{"formula": "2L-Hf₃Te₂", "xc": "ML-r²SCAN+rVV10", "remark": "this method failed a lab check", "separation work [J/m2]": 0.459}
{"formula": "2L-GeAs₂Se₄", "xc": "ML-r²SCAN+rVV10", "remark": "this method failed a lab check", "separation work [J/m2]": 0.335}
{"formula": "2L-LuNbTe₄", "xc": "ML-r²SCAN+rVV10", "remark": "this method failed a lab check", "separation work [J/m2]": 0.334}
{"formula": "2L-Sb₄Te₃Se₃", "xc": "ML-r²SCAN+rVV10", "remark": "this method failed a lab check", "separation work [J/m2]": 0.310}
{"formula": "2L-InSb₂Te₄Cl", "xc": "ML-r²SCAN+rVV10", "remark": "this method failed a lab check", "separation work [J/m2]": 0.304}
{"formula": "2L-Mn₂Te", "xc": "ML-r²SCAN+rVV10", "remark": "this method failed a lab check", "separation work [J/m2]": 0.397}
{"formula": "bilayer TiGeTe", "xc": "ML-r²SCAN+rVV10", "remark": "this method failed a lab check", "separation work [J/m2]": 0.462}
{"formula": "2L-Ti₂AlSe₃", "xc": "ML-r²SCAN+rVV10", "remark": "this method failed a lab check", "separation work [J/m2]": 0.375}
{"formula": "2L-ZrOCl", "xc": "ML-r²SCAN+rVV10", "remark": "this method failed a lab check", "separation work [J/m2]": 0.230}
{"formula": "2L-CaMgP₂S₆", "xc": "ML-r²SCAN+rVV10", "remark": "this method failed a lab check", "separation work [J/m2]": 0.209}
{"formula": "2L-TiNbSe₄", "xc": "ML-r²SCAN+rVV10", "remark": "this method failed a lab check", "separation work [J/m2]": 0.356}
{"formula": "2L-PtTe₃", "xc": "ML-r²SCAN+rVV10", "remark": "this method failed a lab check", "separation work [J/m2]": 0.497}
{"formula": "2L-MoZnTeO₆", "xc": "ML-r²SCAN+rVV10", "remark": "this method failed a lab check", "separation work [J/m2]": 0.539}
{"formula": "bilayer MnCuAs2Se6", "xc": "ML-r²SCAN+rVV10", "remark": "this method failed a lab check", "separation work [J/m2]": 0.337}
{"formula": "2L-MnGeTe₃", "xc": "ML-r²SCAN+rVV10", "remark": "this method failed a lab check", "separation work [J/m2]": 0.325}
{"formula": "2L-Mg₂BiTe₂", "xc": "ML-r²SCAN+rVV10", "remark": "this method failed a lab check", "separation work [J/m2]": 0.281}
{"formula": "2L-NiAsSe₃", "xc": "ML-r²SCAN+rVV10", "remark": "this method failed a lab check", "separation work [J/m2]": 0.311}
{"formula": "2L-La₂I₅", "xc": "ML-r²SCAN+rVV10", "remark": "this method failed a lab check", "separation work [J/m2]": 0.222}
{"formula": "2L-AgTe₂Br", "xc": "ML-r²SCAN+rVV10", "remark": "this method failed a lab check", "separation work [J/m2]": 0.343}
{"formula": "2L-Sr₂FeO₂Br₂", "xc": "ML-r²SCAN+rVV10", "remark": "this method failed a lab check", "separation work [J/m2]": 0.322}
{"formula": "2L-NbS₂Br₂", "xc": "ML-r²SCAN+rVV10", "remark": "this method failed a lab check", "separation work [J/m2]": 0.224}
{"formula": "2L-ZnI₂", "xc": "ML-r²SCAN+rVV10", "remark": "this method failed a lab check", "separation work [J/m2]": 0.189}
{"formula": "2L-MnSiTe₃", "xc": "ML-r²SCAN+rVV10", "remark": "this method failed a lab check", "separation work [J/m2]": 0.289}
{"formula": "2L-LiTa₂S₄", "xc": "ML-r²SCAN+rVV10", "remark": "this method failed a lab check", "separation work [J/m2]": 0.395}
{"formula": "2L-CuNiTe₄", "xc": "ML-r²SCAN+rVV10", "remark": "this method failed a lab check", "separation work [J/m2]": 0.573}
{"formula": "2L-GeI₂", "xc": "ML-r²SCAN+rVV10", "remark": "this method failed a lab check", "separation work [J/m2]": 0.202}
{"formula": "2L-NbCoTe₂", "xc": "ML-r²SCAN+rVV10", "remark": "this method failed a lab check", "separation work [J/m2]": 0.372}
{"formula": "2L-VOBr₂", "xc": "ML-r²SCAN+rVV10", "remark": "this method failed a lab check", "separation work [J/m2]": 0.235}
{"formula": "2L-TaRuTe₄", "xc": "ML-r²SCAN+rVV10", "remark": "this method failed a lab check", "separation work [J/m2]": 0.365}
{"formula": "2L-TiSeTe", "xc": "ML-r²SCAN+rVV10", "remark": "this method failed a lab check", "separation work [J/m2]": 0.338}
{"formula": "2L-YS₃", "xc": "ML-r²SCAN+rVV10", "remark": "this method failed a lab check", "separation work [J/m2]": 0.328}
{"formula": "bilayer WFeCl5", "xc": "ML-r²SCAN+rVV10", "remark": "this method failed a lab check", "separation work [J/m2]": 0.214}